the MnI4O12 homobilayer was studied in ML-r2SCAN+rVV10 (remark: this method failed a lab check), where its ideal work of separation equals 0.73 J/m^2.

The Se vacancy (V(Se)) in WTeSe2S2 in P-6m2, No. 187 was studied in ML-DD-RSH-CAM (remark: further charges may be stable), where its (0/-) level relative to the valence band maximum equals 0.6 eV.

Within ML-r2SCAN+D4, In10Ge3 in Amm2, No. 38 is found to have a compression modulus of 44 GPa.

RhGaGe in P4/nmm, No. 129 was studied in ML-GGA-PBEsol, where its ρ(300 K) equals 30 μΩ·cm.

Within ML-r2SCAN+rVV10, the (010) face of Sc4S5Se in C2/m, No. 12 is found to have a work function Φ of 5.3 eV.

Within ML-HSE06+SOC, the interface of GaN with Mg0.25Cd0.0625Zn0.6875O, (10−10) orientation, at the in-plane lattice constant of GaN (remark: this method failed a lab check) is found to have a valence band step from Mg0.25Cd0.0625Zn0.6875O to GaN of 0.1 eV.

The (101) face of Mg15NiO16 in P4/mmm, No. 123 (from the bulk band edges) was studied in ML-r2SCAN+U, where its ionization potential equals 5.2 eV.

Se on the S site (Se(S)) in Ge2SSe in R3m, No. 160 (in the growth environment that most promotes this defect) was studied in ML-r2SCAN+rVV10 with HSE06 band edges (remark: further charges may be stable), where its ΔH_f (E_F = E_VBM + E_g/2) equals -0.1 eV.

CaTm2O4 in Pnma, No. 62 (calculated at 300 K) was studied in ML-r²SCAN, where its κ_lat without phonon-isotope scattering equals 3 W/(m K).

Within ML-r2SCAN+rVV10, amorphous S30Ge22Se48 (remark: a learned potential made the glass) is found to have an energy of formation of -0.2 eV atom⁻¹.

Within ML-r2SCAN+rVV10 with HSE06 band edges, the Zn(0001)–tetragonal zirconia-type HfO2(001) interface is found to have an n-type SBH of 1.3 eV.

Within ML-r2SCAN+rVV10, the AgIO3 homobilayer (remark: this method failed a lab check) is found to have an ideal work of separation of 0.74 J/m^2.

Within ML-r2SCAN and HSE06, LiAlSnS4 in Imma, No. 74 is found to have an ε_s of 11.

ScP/diamond(110) was studied in ML-r2SCAN with HSE06 band edges (remark: this method failed a lab check), where its n-type SBH equals 4.2 eV.

Within ML-r2SCAN+rVV10, MgCd3Se4 in I-42m, No. 121 is found to have a compression modulus of 53 GPa.

amorphous Al0.86Hf0.1Sr0.04O1.057N0.316 was studied in ML-r2SCAN with HSE06's shift (remark: a learned potential made the glass; this method failed a lab check), where its estimated optical gap E_opt from Tauc extrapolation equals 4.7 eV.

AuCu/ZnO(000-1) was studied in ML-r²SCAN, where its interfacial energy γ equals 1.1 J/m^2.

amorphous W65Ge28Si7 oxide was studied in ML-r2SCAN+rVV10 (remark: a learned potential made the glass), where its gravimetric density equals 4.8 g/cm³.

Within ML-r2SCAN+rVV10, a cubic CsPbBr3(100)/trigonal SnSe2(0001) junction (remark: this method failed a lab check) is found to have a work of separation W_sep of 0.2 J/m^2.

amorphous Si15Sb8S77 was studied in ML-r²SCAN (remark: a learned potential made the glass), where its static k value equals 6.7.

FrKGeI4 in I4mm was studied in ML-HSE, where its estimated energy band gap equals 1.3 eV.

Within ML-r²SCAN, VNi3/O-terminated diamond(001) is found to have an interfacial energy γ of -2.4 J/m^2.

Within ML-r²SCAN, Sr2Y2O5 in C2/m, No. 12 is found to have a rigidity modulus of 58 GPa.

Within ML-r²SCAN, LuSi/H-terminated diamond(001) is found to have an interfacial energy γ of 1.7 J/m^2.